Output of a DFT surrogate for materials that may not exist (not first-principles results).

When Ag₃Ru deposited on SiO₂ is calculated with ML-DFT (r2SCAN) (remark: a learned potential made the glass; this method failed a lab check), the Φ_m,eff is 4.02 eV. When crystalline TaWC₂ deposited on HfO₂, with 2 O/nm² at the interface is calculated with ML-DFT (r2SCAN) (remark: a learned potential made the glass; this method failed a lab check), the Φ_m,eff is 4.81 eV. When crystalline V3Y on amorphous HfO2 with 2 O/nm² between them is calculated with ML-DFT (r2SCAN) (remark: a learned potential made the glass; this method failed a lab check), the Φ_m,eff is 3.41 eV. When Zr₃Sb deposited on HfSiO₄ is calculated with ML-DFT (r2SCAN) (remark: a learned potential made the glass; this method failed a lab check), the Φ_m,eff is 3.92 eV. When crystalline MoC deposited on SiO₂ is calculated with ML-DFT (r2SCAN) (remark: a learned potential made the glass; this method failed a lab check), the Φ_m,eff is 4.18 eV. We ran ML-DFT (r2SCAN) on crystalline Hf₃AlC₄ deposited on HfO₂ (remark: a learned potential made the glass; this method failed a lab check) and found that its Φ_m,eff is 3.64 eV. When crystalline Ni₃Al deposited on ZrO₂, with 2 O/nm² at the interface is calculated with ML-DFT (r2SCAN) (remark: a learned potential made the glass; this method failed a lab check), the Φ_m,eff is 4.40 eV. We ran ML-DFT (r2SCAN) on crystalline VN on amorphous Al2O3 with 4.5 O/nm² between them (remark: a learned potential made the glass; this method failed a lab check) and found that its Φ_m,eff is 5.59 eV. We ran ML-DFT (r2SCAN) on crystalline Mo₃AlC₄ deposited on ZrO₂ (remark: a learned potential made the glass; this method failed a lab check) and found that its Φ_m,eff is 3.92 eV. We ran ML-DFT (r2SCAN) on crystalline Be deposited on HfSiO₄ (remark: a learned potential made the glass; this method failed a lab check) and found that its Φ_m,eff is 4.34 eV. We ran ML-DFT (r2SCAN) on Re₃Ta deposited on Al₂O₃ (remark: a learned potential made the glass; this method failed a lab check) and found that its Φ_m,eff is 4.09 eV. When GaTa deposited on HfO₂ is calculated with ML-DFT (r2SCAN) (remark: a learned potential made the glass; this method failed a lab check), the Φ_m,eff is 3.94 eV. When crystalline Sb₃Ni deposited on HfO₂ is calculated with ML-DFT (r2SCAN) (remark: a learned potential made the glass; this method failed a lab check), the Φ_m,eff is 4.75 eV. When PtW deposited on Al₂O₃ is calculated with ML-DFT (r2SCAN) (remark: a learned potential made the glass; this method failed a lab check), the Φ_m,eff is 4.72 eV. When crystalline Ir₃PbN₄ deposited on HfO₂, with 4.5 O/nm² at the interface is calculated with ML-DFT (r2SCAN) (remark: a learned potential made the glass; this method failed a lab check), the Φ_m,eff is 5.04 eV. When GaHf deposited on SiO₂ is calculated with ML-DFT (r2SCAN) (remark: a learned potential made the glass; this method failed a lab check), the Φ_m,eff is 4.11 eV.